# Predictions of a model fitted to DFT for real and hypothetical materials

At the ML-r2SCAN level, FeSn2AsPtW (Cm) shows a plasma frequency of 2.63 eV.

According to ML-r2SCAN, Mg4Zn5Ga (Pmmm) has a plasma frequency of 7.90 eV.

According to ML-r²SCAN+rVV10, titanium tantalum selenide (TiTaSe4) (C2/m) has a plasma frequency of 3.58 eV.

At the ML-r2SCAN level, Ba2In19Sn10Pd3 (Immm) shows a plasma frequency of 3.22 eV.